Machine-learning estimates, not calculations

monoclinic HfO2, nearest-neighbor pair of a Ni_i interstitial and Fe at a Hf site by estimated HSE06 (remark: shallow levels aren't counted) → transition level above valence band (+1/0) 2.29 eV